ML-DFT (r2SCAN) predicts that Na2PdO4 (space group I41/a) has a static permittivity of 10.4.
ML-r2SCAN+rVV10 gives the (001) surface of ThGaSi (space group Imma) a surface energy of 1.30 J/m².
ML-r2SCAN+rVV10 predicts that Ba10FeCo2Os3 (space group Cmc2_1) has a plasma frequency of 1.21 eV.
ML-r2SCAN with HSE06 band edges gives PtSn2 on AlGaAs2(110) (remark: this method failed a lab check) an electron barrier of 1.03 eV.
ML-r2SCAN+rVV10 predicts that Tl2ZnSnSe4(310) surface (space group I-42m) has a surface energy of 0.39 J/m².
ML-DFT (PBEsol) gives Bi4Sb3Se (space group P6_3mc) a resistivity at 300 K of 83 μΩ cm.
ML-r2SCAN+rVV10 predicts that C10H4F4O2 (space group P-1) has a hole mass of 5.6 m_e.
ML-hybrid DFT (HSE06) predicts that Sr2ZnSeO6 (space group P6_3/mmc) has a predicted band gap of 2.77 eV.